Learned estimates of DFT results for real and hypothetical materials (not calculations).

Calculations on a dilute Cr impurity in W (tungsten) with ML-DFT (r2SCAN) yield an enthalpy of solution from the pure element of 0.36 eV.

With ML-DFT (r2SCAN), we obtain for monoclinic ZnBe₁₃O₁₅ [Cm] a predicted energy gap of 2.32 eV.

Calculations on a substitutional chromium impurity at the platinum site in orthorhombic PtF₄ (platinum tetrafluoride) [Fdd2] with ML-hybrid DFT (HSE06) (remark: further charges may be stable) yield an acceptor level (0/1-) above E_v of 2.09 eV.

Calculations on the HfO₂(001) (tetragonal zirconia type)/Re(0001) interface with ML-r2SCAN+rVV10 with HSE06 band edges yield a Schottky barrier to the conduction band of 2.01 eV.

Calculations on orthorhombic MgCoIrS₄ [Imma] with ML-r2SCAN+rVV10 yield a compression modulus of 111 GPa.

Calculations on tetragonal NaAgI₂ [P4/mmm] with ML-r2SCAN+rVV10 yield a predicted energy gap of 1.40 eV.

With ML-r2SCAN+rVV10 with HSE06 band edges, we obtain for Fm-3m LiCl(100) on C2/c NdNbO4(22-1) (remark: 4f levels left out) a valence-band edge of the film above that of the substrate of -0.10 eV.

Calculations on monoclinic Y₂Te₃ (yttrium(III) telluride) [C2/c] with ML-GW (G0W0 from r2SCAN) yield a predicted energy gap of 1.68 eV.

Calculations on the LaAl₀.₇₅Y₀.₂₅O₃–AgNbO₃ heterointerface, pseudomorphic on BaSnO₃(001) with an ML model of a dielectric-dependent hybrid with spin–orbit coupling (remark: this method failed a lab check) yield a conduction-band edge of the second layer above that of the first layer of -3.05 eV.

Calculations on Si6NiAg6Pd2Au24 [P-31m] with ML-hybrid DFT (HSE06) yield a predicted energy gap of 0.00 eV.

Calculations on glassy As₂Se₉₈ (at.%) with ML-r2SCAN with HSE06's shift (remark: a learned potential made the glass; this method failed a lab check) yield a predicted E_g (Tauc) of 1.48 eV.

With ML-r2SCAN with HSE06 band edges, we obtain for a substitutional carbon impurity at the oxygen site in monoclinic Sr₂In₂O₅ [C2/m] (remark: further charges may be stable) a donor level (1+/0) above E_v of 2.14 eV.

Calculations on the (001) surface of monoclinic LiY₂CuSe₄ [P2/m] with ML-DFT (r2SCAN) yield a surface energy per unit area of 0.34 J/m^2.

With ML-DFT (r2SCAN), we obtain for tetragonal ErCoC [P4₂/mmc] (remark: 4f levels left out) a predicted energy gap of 0.00 eV.

Calculations on the (010) surface of monoclinic Sr₃Y₆Te₈Se₄ [P2₁/c] (from the bulk band edges) with ML-DFT (r2SCAN) yield an ionization energy of 4.76 eV.

Calculations on TiAl(101) on BaO(001) (rock salt structure) with ML-r2SCAN+rVV10 with HSE06 band edges yield a Schottky barrier to the conduction band of 0.10 eV.